At the ML-r²SCAN level, Mg as a dilute alloying solute in zinc (Zn) (space group P6₃/mmc) shows a heat of solution from its element of 0.02 eV.
At the ML-r²SCAN+rVV10 level, Rb₂CeTe₃ (space group C2/m) shows a formation energy of -1.38 eV per atom.
At the ML-r²SCAN+rVV10 level, a-(Ta₂O₅)₀.₂₉₃(HfO₂)₀.₄₉₆(La₂O₃)₀.₂₁₁ (remark: a learned potential made the glass) shows a formation energy of -3.50 eV/atom.
At the ML-r²SCAN level, a-Fe₆₅Ge₅B₁₃Se₁₇ (at.%) (remark: a learned potential made the glass; the modulus is about 15% above a fully relaxed glass's) shows a Young's modulus of 100 GPa.